Machine-learning estimates, not calculations

We ran ML-predicted HSE06 on an In atom occupying a Mg site next to a F atom at an interstitial site in MgO (Fm-3m) and found that its charge-conserving binding energy for In_Mg(0) + F_i(-1) → In_Mg–F_i(-1) is 0.3 eV.

When the C_Ga-Li_i pair in wurtzite GaN is calculated with surrogate HSE06, the binding energy for E_F pinned at mid-gap is 0.32 eV.

When Sn interstitial in charge state 0 in CaF2 (fluorite-type) is calculated with ML-predicted r2SCAN, the hopping barrier for long-range diffusion is 0.82 eV.

When diffusing Ti interstitials, q = +2 in wurtzite ZnO is calculated with surrogate r2SCAN, the migration enthalpy is 1.08 eV.

When Se substituting for O in the first coordination shell of W on the Zr sublattice in monoclinic ZrO2 is calculated with ML-predicted HSE06, the energy released by the reaction Se_O(-1) + W_Zr(-1) → Se_O–W_Zr(-2) is 0.89 eV.

We ran ML-r2SCAN on the +2 state of interstitial Sn in Y3Al5O12 (garnet) and found that its energy barrier for diffusion (excluding formation) is 1.13 eV.

We ran surrogate r2SCAN on O on interstitial sites in Al (Fm-3m) (fcc) and found that its migration barrier is 0.93 eV.

We ran estimated HSE06 on the +1 state of the Ge interstitial in GaP (F-43m) (zinc-blende) and found that its migration energy is 1.08 eV.

When W on interstitial sites [+6] in Sc2O3 (bixbyite) is calculated with surrogate r2SCAN, the activation energy for migration is 2.36 eV.

We ran ML-predicted r2SCAN on Co_int in charge state +2 in HfO2 (Pca21) (polar orthorhombic) and found that its long-range migration barrier is 2.68 eV.

When Si on Ga's site next to Te on O's site in β-Ga2O3 (C2/m) is calculated with ML-predicted HSE06 (remark: shallow levels aren't counted), the E_C − ε(+3/+1) is 2.98 eV.

When Re on the Zr sublattice paired with Ba on the Zr sublattice at nearest-neighbour distance in Hf0.5Zr0.5O2 in hafnia's polar orthorhombic form, with Hf and Zr in alternate (001) planes is calculated with estimated HSE06, the complex binding energy, Ba_Zr(-2) + Re_Zr(0) → Ba_Zr–Re_Zr(-2) is 0.19 eV.

When La(i) with charge +3 in zinc-blende GaSb is calculated with ML-estimated HSE06, the migration barrier is 1.43 eV.

When a complex of an Ag_Si substitution and a Ca_Si substitution in α-quartz SiO2 is calculated with surrogate HSE06, the binding energy (positive if they attract) (Ag_Si(-1) + Ca_Si(-2) → Ag_Si–Ca_Si(-3)) is 0.07 eV.

When Pt(i) [+2] in BN (hexagonal) is calculated with ML-estimated r2SCAN, the long-range migration barrier is 0.59 eV.

We ran ML-HSE06 on the first-neighbour pair formed by the Si_Sn substitutional defect and the C-on-O substitution in alpha-SnO and found that its binding energy for C_O(+4) + Si_Sn(0) + 2 h⁺ → C_O–Si_Sn(+6) is 1.35 eV.

We ran ML-estimated HSE06 on P on the S sublattice immediately neighbouring substitutional Se on the S site in tungstenite (WS2) (P63/mmc) and found that its Fermi-level-dependent binding energy at mid-gap is -0.05 eV.

We ran ML-predicted HSE06 on the nearest-neighbour pair of one Cl atom in place of a host N atom and Nb on the Al sublattice in 2H-AlN and found that its binding energy of the neutral pair is 2.03 eV.

We ran surrogate HSE06 on W at a Ce site beside an In atom occupying a Ce site in fluorite CeO2 (remark: shallow levels aren't counted) and found that its thermodynamic charge transition level (+1/0) from the valence band is 2.91 eV.

We ran ML-predicted r2SCAN on Si-site Cd with an adjacent Si vacancy in charge state +2 in 3C-SiC and found that its migration enthalpy is 5.15 eV.

When interstitial Co beside P on the Ge site in zinc-blende SiGe (an ordered alloy) is calculated with ML-estimated HSE06, the binding energy (positive if they attract) (P_Ge(+1) + Co_i(0) → P_Ge–Co_i(+1)) is 0.08 eV.

We ran surrogate r2SCAN on the +1 state of mobile interstitial S in GaAs (zinc-blende) and found that its rate-limiting migration barrier is 1.09 eV.

When As substituting for Ge paired with Mn substituting for Ge at nearest-neighbour distance in diamond-cubic Ge (Fd-3m) is calculated with ML-predicted HSE06 (remark: shallow levels aren't counted), the ε(+1/0) measured down from the conduction band edge is 0.54 eV.

We ran estimated r2SCAN on the +1 state of substitutional Br on the Te sublattice diffusing with a Te vacancy in ZnTe (F-43m) (zinc-blende) and found that its long-range migration barrier is 1.91 eV.

When the Ta_B substitutional defect as a nearest neighbour of Mg occupying one B site in zinc-blende BAs is calculated with ML-estimated HSE06 (remark: shallow levels aren't counted), the 0/-1 charge-state transition energy above the VBM is 1.65 eV.

We ran ML-estimated HSE06 on Ti substituting for In immediately neighbouring the Mn interstitial in crystalline InGaZnO4, with Ga and Zn ordered in rows and found that its binding energy (positive if they attract) (Fermi level at the conduction band's bottom) is 0.16 eV.

When the Hf interstitial in the +4 charge state in silicon is calculated with ML-predicted r2SCAN, the migration barrier is 1.56 eV.

We ran ML-predicted r2SCAN on Au_Ta + V_Ta complex in rock-salt TaC and found that its kinetic barrier to long-range diffusion is 4.63 eV.

We ran surrogate HSE06 on C on the O site paired with C on the O site in rutile GeO2 and found that its binding energy (positive if they attract) (C_O(+2) + C_O(+3) → C_O–C_O(+5)) is 3.05 eV.

When the As_Zn-S_i complex in zinc-blende ZnS (F-43m) is calculated with ML-estimated HSE06 (remark: shallow levels aren't counted), the transition level above valence band (+1/0) is 2.04 eV.

We ran ML-predicted HSE06 on a nearest-neighbor pair of zinc substituting for titanium and lanthanum at a strontium site in tetragonal SrTiO3 and found that its neutral complex dissociation energy is 2.57 eV.

When the first-neighbour pair formed by W at a site normally held by Be and an extra Ni atom between lattice sites in α-BeO is calculated with surrogate HSE06, the fixed-charge binding energy for W_Be(-2) + Ni_i(0) → W_Be–Ni_i(-2) is 1.98 eV.